Neither calculated nor measured, every value below is a machine-learned model's estimate of what the named method would find. Some random noise has been added.

For the dopant segregation energy for selenium occupying one Si site at the Ba/Si(100) interface (remark: an idealized interface), the estimated DFT-r2SCAN value is -2.3 eV.
For tellurium substituting for Ge at the interface of Zr2Si on Ge(111) (remark: an idealized interface), estimated DFT-r2SCAN gives the dopant segregation energy (positive if the dopant prefers the semiconductor interior to every interface site) as -2.5 eV.
Result for tin on the Si sublattice at an interface site in the TiB2/Si(111) stack (remark: an idealized interface), estimated DFT-r2SCAN level, interface segregation energy (lowest-energy interface site minus semiconductor bulk site): -0.5 eV.
The segregation energy per dopant atom that estimated DFT-r2SCAN assigns to an extra zirconium atom between lattice sites at the buried interface of Cr3Si-covered SiGe(100) (remark: an idealized interface) is -2.5 eV.
Estimated DFT-r2SCAN puts the segregation energy (best interface site versus semiconductor bulk, negative values favour pile-up) for carbon at a site normally held by Si at the Si(110) face beneath a layer of WB (remark: an idealized interface) at -0.22 eV.
Using estimated DFT-r2SCAN, we find that the segregation energy (negative when the best interface site is more stable than a site inside the semiconductor) for an interface between Yb3Ge5 and Ge(100) containing the silicon-on-Ge substitution (remark: an idealized interface) is about -0.1 eV.
The estimated DFT-r2SCAN functional places the segregation energy (final minus initial energy as the dopant leaves the semiconductor interior for the best interface site) for substitutional bismuth at an interface site in the Lu/SiGe(100) stack (remark: an idealized interface) at -1.3 eV.
Property: segregation energy (final minus initial energy as the dopant leaves the semiconductor interior for the best interface site); system: an extra titanium atom between lattice sites at an interface site in the Ru2Si (Co2Si type)/Ge(111) stack (remark: an idealized interface); estimated DFT-r2SCAN value: about -3.3 eV.
Applied to the SrSi/Ge(100) interface with boron at a site normally held by Ge (remark: an idealized interface), estimated DFT-r2SCAN gives the segregation energy as -0.2 eV.
For the segregation energy (minimum dopant energy over interface sites minus its energy within the semiconductor) for hydrogen at an interstitial site at the Ge(110) face beneath a layer of Mo3Si (A15) (remark: an idealized interface), the estimated DFT-r2SCAN value is -0.8 eV.
The segregation energy (minimum dopant energy over interface sites minus its energy within the semiconductor) that estimated DFT-r2SCAN assigns to the Nb_i defect at the plane of contact between a-Zr0.9Al0.1O1.95 and Si(100) (remark: an idealized interface; a learned potential made the glass) is about 0.1 eV.
If you need the segregation energy per dopant atom for the palladium interstitial at the Ge(111) face beneath a layer of Hf3Si2 (remark: an idealized interface), estimated DFT-r2SCAN gives about -2.0 eV.
The segregation energy (energy change on moving the dopant from inside the semiconductor to its most stable interface site) for indium on a host lattice site at the boundary between SiGe(100) and a film of CaGe (remark: an idealized interface), according to estimated DFT-r2SCAN, is -0.9 eV.
System: the Cr (bcc)/Ge(100) heterointerface hosting the molybdenum interstitial (remark: an idealized interface); functional: estimated DFT-r2SCAN; solute segregation energy (energy with the dopant at its preferred interface site less that with it in the semiconductor): -4.0 eV.
The estimated DFT-r2SCAN dopant segregation energy (best interface site relative to the semiconductor interior, negative if the interface is preferred) for silver at an interstitial site at the interface between BaGe and Si(100) (remark: an idealized interface) is -2.17 eV.
